Machine-learning estimates for known or invented materials (not calculations):

At the ML-HSE06 with spin–orbit coupling level, an InAs/In$_{0.0625}$Ga$_{0.9375}$As$_{0.3125}$Sb$_{0.6875}$ heterostructure on a (001) GaSb substrate (remark: this method failed a lab check) shows a valence band offset ΔE$_{v}$ (positive if lower in In$_{0.0625}$Ga$_{0.9375}$As$_{0.3125}$Sb$_{0.6875}$) of -0.50 eV. According to ML-r2SCAN meta-GGA, orthorhombic Ru$_{3}$GaIn$_{14}$Zn$_{14}$ (Cmmm) has a ΔH$_{f}$ of -0.04 eV/atom. According to ML-RPBE, the (010) surface of monoclinic AgMo$_{6}$C (Cm) has a RPBE adsorption energy of N of -1.63 eV. At the ML-r2SCAN+U level, rhombohedral CoFe$_{2}$O$_{4}$ (R-3) (at 300 kelvin) shows a lattice thermal conductivity κ$_{l}$ in the absence of isotopic disorder of 15.5 W/(m·K). At the ML-r2SCAN meta-GGA level, Hf3Ga on amorphous Al2O3 with 2 O/nm² between them (remark: a learned potential made the glass) shows an unrelaxed interfacial separation energy per unit area of 3.01 J m⁻². At the ML-HSE06 on a learned potential's paths level, Ca migration by the vacancy mechanism in Ca5NbN5 (Pbcm) (charge: 2, path: the easiest) shows a migration energy barrier of 1.00 eV. At the ML-r2SCANh level, HfAlZnGe3N7 (R3m) shows a ΔH$_{f}$ of -0.64 eV/atom. At the ML-HSE06 hybrid DFT level, a $\mathrm{Sc_{Ti}}$ center in cubic Ti$_{2}$Tb$_{2}$O$_{7}$ (Fd-3m) (remark: further charges may be stable; 4f levels left out) shows an E(+1/0) - E$_{VBM}$ of 0.58 eV. According to ML-r2SCAN meta-GGA, orthorhombic CoLaMgO$_{4}$ (Imma) has a static dielectric constant κ of 18.9. According to ML-r2SCAN meta-GGA, monoclinic Mg$_{2}$P$_{2}$O$_{7}$ (C2/c) (at 300 kelvin) has a lattice thermal conductivity κ$_{l}$ in the absence of isotopic disorder of 6.6 W/(m·K). At the ML-vdW-DF-cx level, the (01-11) surface of trigonal As$_{2}$B (P-3m1) shows a vacuum work function of 4.95 eV. According to an ML model of the study of adsorption in HSE06+D4 (starting from r2SCAN's structures), the (10-3) surface of Al16Ge4SbAs7Se4 (P21/c) has an adsorption energy E$_{ads}$ of CO calculated using HSE06 with the D4 dispersion correction of -0.72 eV.